Predictions of a model fitted to DFT for possibly hypothetical materials (not simulated directly):

We ran ML-r2SCAN with HSE06's shift on a-Hf0.75Sc0.25O1.058N0.545 (remark: a learned potential made the glass; this method failed a lab check) and found that its estimated Eg (Tauc) is 3.54 eV.

We ran ML-r2SCAN with HSE06's shift on amorphous 70.1HfO2-18.8Ta2O5-11P2O5 (mol%) (remark: a learned potential made the glass; this method failed a lab check) and found that its estimated Eg (Tauc) is 5.05 eV.

We ran ML-r2SCAN with HSE06's shift on amorphous Sn83N17 oxynitride with 70% N (remark: a learned potential made the glass; this method failed a lab check) and found that its estimated Eg (Tauc) is 1.80 eV.

When a-Ge42As36Nb22 is calculated with ML-r2SCAN with HSE06's shift (remark: a learned potential made the glass; this method failed a lab check), the estimated Eg (Tauc) is 1.29 eV.

We ran ML-r2SCAN with HSE06's shift on amorphous Nb82Zr18 oxide (remark: a learned potential made the glass; this method failed a lab check) and found that its estimated Eg (Tauc) is 4.19 eV.

We ran ML-r2SCAN with HSE06's shift on a-Ga9Te75S11Se5 (remark: a learned potential made the glass; this method failed a lab check) and found that its estimated Eg (Tauc) is 0.58 eV.

When amorphous Zn36Ta30Ti20Sn14 oxide is calculated with ML-r2SCAN with HSE06's shift (remark: a learned potential made the glass; this method failed a lab check), the estimated Eg (Tauc) is 4.18 eV.

We ran ML-r2SCAN with HSE06's shift on a-P18Ge82 (remark: a learned potential made the glass; this method failed a lab check) and found that its estimated Eg (Tauc) is 0.50 eV.

When amorphous 82.2ZrO2-8.9Ta2O5-6.7TiO2-2.2Nb2O5 (mol%) is calculated with ML-r2SCAN with HSE06's shift (remark: a learned potential made the glass; this method failed a lab check), the estimated Eg (Tauc) is 4.58 eV.

We ran ML-r2SCAN with HSE06's shift on amorphous 30.9La2O3-52.9TiO2-16.2Nb2O5 (mol%) (remark: a learned potential made the glass; this method failed a lab check) and found that its estimated Eg (Tauc) is 4.48 eV.

When amorphous 63.2SnO2-13.2In2O3-21.8ZrO2-1.7Al2O3 (mol%) is calculated with ML-r2SCAN with HSE06's shift (remark: a learned potential made the glass; this method failed a lab check), the estimated Eg (Tauc) is 2.90 eV.

When amorphous 57.5SiO2-24.8P2O5-5.9B2O3-11.8TiO2 (mol%) is calculated with ML-r2SCAN with HSE06's shift (remark: a learned potential made the glass; this method failed a lab check), the estimated Eg (Tauc) is 4.57 eV.

We ran ML-r2SCAN with HSE06's shift on amorphous 32.5B2O3-55.6SiO2-11.9ZrO2 (mol%) (remark: a learned potential made the glass; this method failed a lab check) and found that its estimated Eg (Tauc) is 6.33 eV.

We ran ML-r2SCAN with HSE06's shift on amorphous Ge18Sn11Si9Se62 (remark: a learned potential made the glass; this method failed a lab check) and found that its estimated Eg (Tauc) is 1.48 eV.

We ran ML-r2SCAN with HSE06's shift on amorphous Ga50Ge20As18Se12 (remark: a learned potential made the glass; this method failed a lab check) and found that its estimated Eg (Tauc) is 0.79 eV.

When a-Sb30Zn41Te29 is calculated with ML-r2SCAN with HSE06's shift (remark: a learned potential made the glass; this method failed a lab check), the estimated Eg (Tauc) is 0.87 eV.